Estimated by a model fitted to DFT

Compound, Space group, System, Functional, Result
α-aluminium oxide, "R-3c, no. 167", pair made of a fluorine-on-oxygen substitution and a boron-on-aluminum substitution, ML-HSE06, "binding energy of the complex (B_Al[2-] + F_O[+] -> (B_Al–F_O)[-], energy cost of separating the pair) 2.13 eV"
hexagonal lanthanum(III) oxide, "P-3m1, no. 164", pair made of fluorine in an interstitial position and a nitrogen-on-oxygen substitution, ML-estimated HSE06, "binding energy of the complex (N_O[0] + F_i[-] -> (N_O–F_i)[-], energy cost of separating the pair) 0.21 eV"